Estimated by a model fitted to DFT

rock-salt lithium hydride (100) with a tetragonal SrGa4(112) overlayer was studied in surrogate r2SCAN+rVV10 (remark: this method failed a lab check: work of separation), where its work of separation equals 0.58 J m⁻².
Within surrogate r2SCAN+rVV10, trigonal tellurium(10-10) with a tetragonal TiAlN2(110) [rock salt (100)] overlayer (remark: this method failed a lab check: work of separation) is found to have a work of separation of 0.81 J m⁻².
Within surrogate r2SCAN+rVV10, cubic gallium antimonide (100) with a C40 niobium digermanide (0001) overlayer (remark: this method failed a lab check: work of separation) is found to have a work of separation of 1.62 J m⁻².
cubic boron phosphide (100) with a marcasite-type copper diselenide (101) overlayer was studied in surrogate r2SCAN+rVV10 (remark: this method failed a lab check: work of separation), where its work of separation equals 2.65 J m⁻².
Within surrogate r2SCAN+rVV10, P63/m Nb3Se4(10-10) on R-3m Y2C(10-14) is found to have a work of separation of 1.43 J m⁻².
Within surrogate r2SCAN+rVV10, hexagonal rhenium(10-10) with an orthorhombic Nb3B4(101) overlayer is found to have a work of separation of 5.13 J m⁻².
orthorhombic barium cerate (001) with a hexagonal scandium diboride (10-11) overlayer was studied in surrogate r2SCAN+rVV10 (remark: this method failed a lab check: work of separation), where its work of separation equals 1.78 J m⁻².
hexagonal lanthanum fluoride selenide (10-10) with a L12 ThRh3(100) overlayer was studied in surrogate r2SCAN+rVV10 (remark: this method failed a lab check: work of separation), where its work of separation equals 0.9 J m⁻².
L12 NbRh3(100) with a cubic TaIr3(111) overlayer was studied in surrogate r2SCAN+rVV10, where its work of separation equals 5.47 J m⁻².
Within surrogate r2SCAN+rVV10, cubic cobalt chromite (100) with a hexagonal LiPd(0001) overlayer (remark: this method failed a lab check: work of separation) is found to have a work of separation of 3.13 J m⁻².
antiperovskite Sr3BiN(110) with a tantalum nitride (10-10) [P-6m2] overlayer was studied in surrogate r2SCAN+rVV10 (remark: this method failed a lab check: work of separation), where its work of separation equals 1.06 J m⁻².
Within surrogate r2SCAN+rVV10, tetragonal thulium oxyiodide (001) with a tetragonal molybdenum dioxide (001) overlayer (remark: this method failed a lab check: work of separation) is found to have a work of separation of 0.63 J m⁻².
Within surrogate r2SCAN+rVV10, P63/mmc Sr(0001) on I4/mmm Sr4P2O(101) (remark: this method failed a lab check: work of separation) is found to have a work of separation of 0.68 J m⁻².
trigonal titanium ditelluride (0001) with an α-Ga(100) overlayer was studied in surrogate r2SCAN+rVV10, where its work of separation equals 0.5 J m⁻².
orthorhombic nickel monosilicide (001) with a tetragonal pentamolybdenum trisilicide (110) overlayer was studied in surrogate r2SCAN+rVV10, where its work of separation equals 3.68 J m⁻².
cubic gallium arsenide (110) with a β-W(110) overlayer was studied in surrogate r2SCAN+rVV10 (remark: this method failed a lab check: work of separation), where its work of separation equals 2.68 J m⁻².